Task: estimate the ML-DFT (r2SCAN) result for orthorhombic Al4Li3I3Cl12 [I222].
Answer: hole mass 8.1 m_e

Task: estimate the ML-r2SCAN+rVV10 result for triclinic AgVSe6Br2Cl5 [P-1].
Answer: hole mass 4.3 m_e

Q: What does ML-r2SCAN+rVV10 give for orthorhombic ordered In0.25Ga0.75Sb [Pmn21]?
A: The hole mass is 0.316 m_e.

Task: estimate the ML-r2SCAN+rVV10 result for orthorhombic ZrMnBa2S5 [Cmc21].
Answer: hole mass 5.2 m_e

Task: estimate the ML-r2SCAN+rVV10 result for orthorhombic In2K3Sb3 [Cmcm].
Answer: hole mass 0.54 m_e

Q: What does ML-r2SCAN+rVV10 give for hexagonal ordered Ba0.5Sr0.5Te [P63/mmc]?
A: The hole mass is 0.68 m_e.

Q: What does ML-r2SCAN+rVV10 give for monoclinic YScO4 [Cm]?
A: The hole mass is 2.24 m_e.

Q: What does ML-DFT (r2SCAN) give for monoclinic CdZn2Mg4Pr2Sb4C2 [Cc]?
A: The hole mass is 0.35 m_e.

Q: What does ML-r2SCAN, averaged at 300 K, over all directions give for triclinic InBi2O4F [P1]?
A: The mean hole mass is 2.64 mₑ.

Task: estimate the ML-r2SCAN+rVV10 result for monoclinic NbFrTe2 [C2/c].
Answer: hole mass 2.14 m_e

Task: estimate the ML-r2SCAN+rVV10 result for monoclinic SiAg2HgGeSe5 [P21/c].
Answer: hole mass 1.04 m_e

Task: estimate the ML-r2SCAN+rVV10 result for orthorhombic Mo2W3Mg4N10H2 [Cmcm].
Answer: hole mass 0.65 m_e